{"compound": "La9Bi3Sb6P2", "space_group": "P6/mmm", "method": "ML-r2SCAN+rVV10", "E_f [eV per atom]": -1.40}
{"compound": "Hf3Zr2Ni2", "space_group": "No. 12", "method": "ML-r²SCAN", "plasma frequency ωp [eV]": 2.72}
{"compound": "ZrCoAg2B", "space_group": "P4/mmm", "system": "Ag migration by the vacancy mechanism, path: the easiest", "method": "ML-r2SCAN on a learned potential's paths", "diffusion barrier [eV]": 0.56}
{"compound": "glassy 31.1Al2O3-51.9TiO2-17B2O3 (mol%)", "method": "ML-r2SCAN+rVV10", "remark": "a learned potential made the glass", "modulus of elasticity in tension [GPa]": 115}
{"compound": "monolayer GaSe on PdBi2", "method": "ML-r2SCAN+rVV10", "unrelaxed work of separation W_sep [J/m^2]": 0.27}
{"compound": "In0.5Al0.375Ga0.125As0.4375Sb0.5625/InAs0.75P0.25 on Hg0.6875Zn0.3125Se(001)", "method": "ML-HSE06 with spin–orbit coupling", "remark": "this method failed a lab check", "valence band offset ΔEv (positive if lower in the second layer) [eV]": 0.42}
{"compound": "TiCu2Al/AlGaSb2(001) metal-semiconductor junction", "method": "ML-r²SCAN", "interface energy E_int [J/m^2]": 0.99}
{"compound": "MgSe/AlAs0.1875Sb0.8125 on ZnSe0.3125Te0.6875(001)", "method": "ML-HSE06 with spin–orbit coupling", "remark": "this method failed a lab check", "valence band offset ΔEv (positive if lower in the second layer) [eV]": -2.24}
{"compound": "crystalline V3Nb/amorphous Al2O3, interfacial oxygen 4.5 nm⁻²", "method": "ML-r²SCAN", "remark": "a learned potential made the glass; this method failed a lab check", "effective work function [eV]": 3.96}
{"compound": "Cs5YV2O8Te", "space_group": "No. 166", "method": "ML-r²SCAN", "shear modulus of elasticity [GPa]": 15.3}
{"compound": "KTaO3/NaTa0.5Sb0.5O3 on KNbO3(001)", "method": "an ML model of a dielectric-dependent hybrid with spin–orbit coupling", "remark": "this method failed a lab check", "conduction band offset ΔEc (positive if lower in the first layer) [eV]": 0.72}
{"compound": "bilayer CrAgP2Se6", "method": "ML-r2SCAN+rVV10", "remark": "this method failed a lab check", "reversible work of separation per unit interface area [J/m^2]": 0.262}
{"compound": "Cu3IrS4", "space_group": "Pmn21", "system": "Cu migration by the vacancy mechanism, charge: 1, path: the easiest", "method": "ML-HSE06 on a learned potential's paths", "diffusion barrier [eV]": 0.75}
{"compound": "Al3Co on amorphous ZrO2 with 4.5 O/nm² between them", "method": "ML-r²SCAN", "remark": "a learned potential made the glass; this method failed a lab check", "effective work function [eV]": 3.60}
{"compound": "Hf2Ir2Zn", "space_group": "No. 71", "method": "ML-r²SCAN", "plasma frequency ωp [eV]": 4.48}
{"compound": "Ta3Zr on amorphous ZrO2 with 4.5 O/nm² between them", "method": "ML-r²SCAN", "remark": "a learned potential made the glass; this method failed a lab check", "effective work function [eV]": 3.77}
{"compound": "TaCo12Bi3", "space_group": "No. 123", "method": "ML-PBEsol", "shear modulus of elasticity [GPa]": 56}
{"compound": "Sr2Bi2O2S3", "space_group": "No. 12", "system": "bismuth–strontium anti-site defect pair, charge: 0", "method": "ML-r²SCAN", "formation energy of a close antisite pair [eV]": 0.64}
{"compound": "V6Zn2CuAg", "space_group": "F222", "method": "ML-r²SCAN", "predicted bandgap energy [eV]": 0.00}
{"compound": "Ba2PtCuAl4", "space_group": "Amm2", "system": "(113) surface", "method": "ML-r²SCAN", "γ_surf [J/m^2]": 0.92}
{"compound": "Cu2HfAg", "space_group": "No. 225", "system": "copper–silver anti-site defect pair, charge: 0", "method": "ML-r²SCAN", "formation energy of a close antisite pair [eV]": 0.17}
{"compound": "In(101) on a TaC(001) (rock salt structure) substrate", "method": "ML-r2SCAN+rVV10", "remark": "this method failed a lab check", "interfacial cleavage energy [J/m^2]": 1.26}
{"compound": "osmium in platinum at 650 K", "method": "ML-r²SCAN", "ΔG_seg (bulk → GB) [eV]": 0.01}
{"compound": "ScFe3Ni3OsRu8", "space_group": "No. 189", "method": "ML-r²SCAN", "E_f [eV per atom]": 0.02}